Estimated by a model fitted to DFT

ML-predicted HSE run on ordered Hf₀.₅Zr₀.₅O₂ (space group Pc, #7), Al replacing Zr paired with W replacing Hf (Al_Zr–W_Hf), ordered mixed crystal (remark: shallow levels aren't counted) finished: (0/-) thermodynamic transition level above the valence band edge = 3.74 eV
ML-estimated HSE run on fluorite calcium difluoride, N replacing F paired with a Mn interstitial (N_F–Mnᵢ) (remark: shallow levels aren't counted) finished: (-/2-) thermodynamic transition level above the valence band edge = 7.99 eV
surrogate HSE run on hexagonal lanthanum sesquioxide, Cu interstitial migration, q = 0 finished: migration barrier = 0.5 eV
ML-estimated HSE run on 4H-carborundum, Ge replacing Si paired with Ru replacing C (Ge_Si–Ru_C) finished: pairing energy for p-type limit, E_F = E_v (positive = bound) = 0.06 eV
ML-predicted HSE run on BN (boron nitride) (space group F4̄3m, #216), K interstitial paired with a K interstitial (Kᵢ–Kᵢ) (remark: shallow levels aren't counted) finished: (2+/0) thermodynamic transition level above the valence band edge = 5.4 eV
ML-estimated HSE run on zincblende Si₀.₅Ge₀.₅, Al replacing Ge paired with As replacing Si (Al_Ge–As_Si), ordered mixed crystal finished: pairing energy for neutral defects (positive = bound) = 1.77 eV
estimated r²SCAN run on zincblende zinc telluride, C interstitial migration, q = -2 finished: migration barrier = 0.77 eV
ML-predicted HSE run on hexagonal gallium mononitride, S replacing N paired with a Li interstitial (S_N–Liᵢ) finished: pairing energy for neutral defects (positive = bound) = -0.42 eV
ML-HSE run on monoclinic zirconium(IV) oxide, vacant Zr site paired with a K interstitial (Va_Zr–Kᵢ) finished: pairing energy for Fermi level at the host's own trapped hole's level (positive = bound) = 1.8 eV
ML-predicted HSE run on bixbyite yttrium sesquioxide, Y-vacancy-assisted migration of Y-site P, q = -1 finished: migration barrier = 3.05 eV
estimated HSE run on zinc-blende GaAs (space group F-43m), B on Ga's site next to Ta on Ga's site finished: pairing energy for (B_Ga–Ta_Ga)⁺ from B_Ga⁰ + Ta_Ga⁺ (positive = bound) = 0.03 eV
surrogate HSE run on theta-Al2O3 (space group C2/m), C on O's site next to a vacancy of O finished: pairing energy for (C_O–Va_O)⁰ from C_O⁰ + Va_O⁰ (positive = bound) = 1.32 eV